According to ML-r2SCAN+rVV10 with HSE06 band edges, Pm-3m Ca3BiN(110) on P42/mnm SnO2(100) has a VBO (Ca3BiN − SnO2) of 3.82 eV. According to ML-HSE, RuGaSbO6(100) surface (P42nm, no. 102) (from the bulk band edges) has a VBM depth below vacuum of 8.05 eV.